Estimates, from a fitted model

# ML-estimated volume per atom V₀ [Å³/atom]; ML-estimated formation enthalpy per atom [eV/atom]; ML-estimated Debye temperature [K]; ML-estimated bulk modulus [gigapascals]
C6Cl4H4NS2Tl (P212121) = 16.80 -0.14 175 10.1
Tl1.6Cu3.4Ba2Ca3O11 = 13.70 -1.95 371 105
SbS = 25.5 -0.27 202 26.8
InSb0.25As0.75 = 29.3 -0.24 233 56
Zn3Pt2N = 13.41 -0.36 270 169
Sr2TbMnO6 = 13.24 -2.97 462 143
LuZn3 = 17.79 -0.37 293 83
Nd2CoMo5I2O13 = 14.95 -2.24 305 88